Machine-learning estimates, not calculations

{"compound": "monoclinic HfO2", "space_group": "P2_1/c, monoclinic", "system": "Fe–O defect pair (Fe_i–O_i)", "method": "ML-HSE06 hybrid DFT", "remark": "shallow levels aren't counted", "trap level E_t − E_v (−/2−) [eV]": 4.17}
{"compound": "θ-Al2O3", "space_group": "C2/m", "system": "F on O's site next to interstitial vanadium (V, which isn't a vacancy)", "method": "ML-HSE06 hybrid DFT", "remark": "shallow levels aren't counted", "trap level E_t − E_v (+/0) [eV]": 5.3}